Surrogate-model predictions

Q: What does ML-estimated hybrid DFT (HSE06) give for a complex of interstitial Cr and substitutional P on the C site in 4H-SiC (P63mc, #186)?
A: The binding energy (positive if they attract) (Fermi level at the conduction band's bottom) is 0.68 eV.

Task: estimate the ML-hybrid DFT (HSE06) result for a complex of substitutional Y on the B site and substitutional C on the B site in c-BN (remark: shallow levels aren't counted).
Answer: transition level above valence band (+1/-1) 4.81 eV

Q: What does surrogate hybrid DFT (HSE06) give for a complex of interstitial C and a P-on-In antisite in InP (remark: shallow levels aren't counted)?
A: The transition level above valence band (+2/+1) is 0.47 eV.

Task: estimate the ML-estimated hybrid DFT (HSE06) result for a complex of substitutional Sn on the Ga site and a N-on-Ga antisite in GaN.
Answer: binding energy (positive if they attract) (between neutral defects) 1.41 eV

Q: What does ML-predicted hybrid DFT (HSE06) give for a complex of substitutional Sb on the Sn site and substitutional P on the O site in cassiterite (SnO2)?
A: The binding energy (positive if they attract) (between neutral defects) is 1.38 eV.

Task: estimate the ML-predicted hybrid DFT (HSE06) result for a complex of substitutional Sn on the Al site and substitutional F on the O site in corundum (Al2O3).
Answer: binding energy (positive if they attract) (Fermi level at mid-gap) -0.59 eV

Task: estimate the ML-predicted hybrid DFT (HSE06) result for a complex of a substitutional Se atom and a substitutional Mg atom in Si.
Answer: binding energy (positive if they attract) (Mg_Si(-1) + Se_Si(+2) → Mg_Si–Se_Si(+1)) 2.12 eV

Q: What does ML-hybrid DFT (HSE06) give for a complex of substitutional W on the Hf site and substitutional W on the Hf site in monoclinic HfO2?
A: The binding energy (positive if they attract) (W_Hf(+1) + W_Hf(+2) → W_Hf–W_Hf(+3)) is -0.14 eV.

Q: What does estimated hybrid DFT (HSE06) give for a complex of a vacancy on the O sublattice and substitutional Zn on the Si site in alpha-quartz SiO2 (P3221, #154)?
A: The binding energy (positive if they attract) (Zn_Si(-2) + v_O(+2) → Zn_Si–v_O(0)) is 5.17 eV.

Q: What does ML-predicted hybrid DFT (HSE06) give for a complex of substitutional Sn on the Zn site and substitutional Ga on the Zn site in ZnTe?
A: The binding energy (positive if they attract) (Ga_Zn(-1) + Sn_Zn(0) → Ga_Zn–Sn_Zn(-1)) is 0.15 eV.

Q: What does ML-predicted hybrid DFT (HSE06) give for a complex of interstitial Fe and a substitutional As atom in Ge?
A: The binding energy (positive if they attract) (Fermi level at the conduction band's bottom) is 0.04 eV.

Task: estimate the ML-hybrid DFT (HSE06) result for a complex of substitutional W on the Zr site and substitutional As on the O site in monoclinic ZrO2.
Answer: binding energy (positive if they attract) (As_O(+1) + W_Zr(+2) → As_O–W_Zr(+3)) 0.4 eV

Task: estimate the ML-predicted DFT (r2SCAN) result for interstitial Co diffusion in anatase TiO2 (I41/amd, #141) (1+ charge state).
Answer: migration barrier 0.72 eV

Task: estimate the estimated hybrid DFT (HSE06) result for a complex of substitutional La on the Ga site and substitutional In on the Ga site in GaP.
Answer: binding energy (positive if they attract) (Fermi level at mid-gap) -0.03 eV

Task: estimate the surrogate hybrid DFT (HSE06) result for a complex of the Cu self-interstitial and substitutional Sc on the Cu site in Cu2O (Pn-3m, #224) (remark: shallow levels aren't counted).
Answer: transition level above valence band (+1/0) 1.72 eV

Q: What does ML-estimated hybrid DFT (HSE06) give for Nb on Ge's site next to a vacancy of Ge in alpha-quartz GeO2 (P3121)?
A: The binding energy (positive if they attract) (between neutral defects) is 3.95 eV.

Task: estimate the ML-estimated DFT (r2SCAN) result for diffusion of the As_Pt-V_Pt complex in Pt.
Answer: migration barrier 1.04 eV

Task: estimate the estimated hybrid DFT (HSE06) result for a complex of interstitial C and substitutional Mn on the Zr site in ordered Hf0.5Zr0.5O2 (Pc, #7) (long-range-ordered alloy).
Answer: binding energy (positive if they attract) (Mn_Zr(-1) + C_i(+4) → Mn_Zr–C_i(+3)) 2.01 eV

Q: What does estimated hybrid DFT (HSE06) give for I migration by the vacancy mechanism in C (Fd-3m) (diamond-cubic, on C's site, paired with a vacancy of C, charge +1)?
A: The migration barrier is 10.64 eV.

Q: What does ML-hybrid DFT (HSE06) give for a complex of interstitial Be and substitutional F on the Se site in ZnSe?
A: The binding energy (positive if they attract) (F_Se(-1) + Be_i(0) → F_Se–Be_i(-1)) is 1.24 eV.

Task: estimate the ML-hybrid DFT (HSE06) result for a complex of substitutional P on the S site and substitutional Mg on the Mo site in 2H-MoS2 (remark: shallow levels aren't counted).
Answer: transition level above valence band (0/-1) 0.23 eV

Task: estimate the surrogate hybrid DFT (HSE06) result for interstitial Cd diffusion in bixbyite Y2O3 (Ia-3, #206) (neutral charge state).
Answer: migration barrier 1.05 eV

Task: estimate the ML-predicted hybrid DFT (HSE06) result for a complex of interstitial Cl and substitutional As on the Mg site in MgO (remark: shallow levels aren't counted).
Answer: transition level above valence band (-1/-2) 5.38 eV

Q: What does ML-hybrid DFT (HSE06) give for a vacancy of Si next to a vacancy of Si in ZrSiO4 (I41/amd) (remark: shallow levels aren't counted)?
A: The transition level above valence band (-5/-8) is 3.75 eV.